Approximate values: calculated results with some random noise added.

For the (2+/3+) charge transition level below the CBM for a F–C defect pair (FN–CGa) in gallium nitride, the approximate HSE06 value is 1.41 eV.
For Ca on Al's site next to interstitial Cu in α-Al2O3 (R-3c) (remark: the host may rearrange around Ca_Al–Cu_i(-2)), the (2-/0) charge transition level below the CBM expected from approximate HSE06 is about 1.02 eV.
The entry for a C–Al defect pair (CO–AlIn) in bixbyite indium oxide records the approximate HSE06 (2+/4+) charge transition level below the CBM as about 0.20 eV.
For an O vacancy (VO) in zircon-type ZrSiO₄, the approximate HSE06 (-/0) charge transition level below the CBM is about 0.26 eV.
The approximate HSE06 data give the donor ionization energy (0/+) for Ga on Si's site next to interstitial H in alpha-quartz SiO2 (P3221) as 7.45 eV.
In the approximate HSE06 description of an In–Ga defect pair (InSn–GaSn) in tetragonal rutile tin dioxide, the (2-/-) charge transition level below the CBM is about 1.97 eV.
The approximate HSE06 result for the (+/2+) charge transition level below the CBM of a vacancy–Nb defect pair (VTi–NbTi) in anatase (titanium dioxide) (remark: the host may rearrange around Nb_Ti–v_Ti(+2); the host may rearrange around Nb_Ti–v_Ti(+1)) is 2.4 eV.
Note that the approximate HSE06 (+/3+) charge transition level below the CBM for F on N's site next to S on N's site in wurtzite GaN (P63mc) is about 1.02 eV.
Method: approximate HSE06; property: (+/2+) charge transition level below the CBM; structure: a vacancy–F defect pair (VY–FO) in bixbyite yttrium oxide (remark: the host may rearrange around F_O–v_Y(+2); the host may rearrange around F_O–v_Y(+1)); value: about 5.21 eV.
Turning to a C–C defect pair (CO–CO) in β-gallium oxide, the approximate HSE06 (2-/-) charge transition level below the CBM amounts to about 1.09 eV.
Going by approximate HSE06, the (2-/-) charge transition level below the CBM for Mg on Al's site next to N on O's site in θ-Al2O3 (C2/m) should be 2.7 eV.
At the approximate HSE06 level, the (-/0) charge transition level below the CBM for the F interstitial (Fᵢ) in bixbyite indium oxide (Ia-3) (remark: F_i can rearrange into a lower defect) is about 2.0 eV.
As for a F–N defect pair (Fᵢ–N_O) in c-indium oxide (remark: N_O–F_i(+3) can rearrange into a lower defect; N_O–F_i(+3) is lower with its parts further apart; N_O–F_i(+1) can rearrange into a lower defect; the host may rearrange around N_O–F_i(+1); N_O–F_i can rearrange into a lower defect), the (+/3+) charge transition level below the CBM with approximate HSE06 comes out at 1.73 eV.
